Machine-learning estimates, not calculations

| Formula | Functional | Remark | Interfacial work of separation [J m⁻²] |
|---|---|---|---|
| P63/mmc TiSe(10-10) on R-3m KErS2(0001) | ML-predicted r2SCAN+rVV10 | this method failed a lab check: work of separation | 0.2 |
| Fm-3m Rh(100) on P-3m1 SiTe2(01-11) | ML-predicted r2SCAN+rVV10 | - | 3.3 |
| I4/mmm Pt2Si(100) on Fm-3m NdSb(100) | ML-predicted r2SCAN+rVV10 | - | 1.9 |
| Ga (010) on an Y₂Si₂O₇ (111) (thortveitite type) substrate | ML-predicted r2SCAN+rVV10 | this method failed a lab check: a work of adhesion's change between two substrates | 0.6 |